Properties predicted by machine learning for possibly hypothetical materials (not simulated directly):

Within ML-r2SCAN+rVV10, Si-doped HfO2 glass (14 cation % Si) (remark: a learned potential made the glass) is found to have a mass density of 8.50 g/cm3.

The (10-10) surface of BaPd5 (space group P6/mmm, #191) was studied in ML-r2SCAN meta-GGA, where its E_ads(H) from r2SCAN equals -0.69 eV.

A neutral Cu-site vacancy (VCu) in RhCu2Al3 (space group P-3m1, #164) (Cu-rich conditions) was studied in ML-r2SCAN meta-GGA, where its E_f equals 0.11 eV.

Within ML-r2SCAN+rVV10 with HSE06 band edges, P42/mnm MoO2(101) on R-3m CuGaO2(01-12) (remark: this method failed a lab check) is found to have an electron barrier height of 0.83 eV.

NaAc3CdO6 (space group R3m, #160) was studied in ML-r2SCAN meta-GGA, where its estimated band gap equals 2.31 eV.

Na3LaAs2 (space group P-3m1, #164) was studied in ML-r2SCAN meta-GGA, where its compression modulus equals 41.1 GPa.

a film of crystalline Nb3YN4 on a-HfO2 was studied in ML-r2SCAN meta-GGA (remark: a learned potential made the glass), where its rigid work of separation equals 2.20 J/m².

Within ML-r2SCAN+rVV10 with HSE06 band edges, Cr(110) on top of BaWO4(101) is found to have an electron barrier height of 1.42 eV.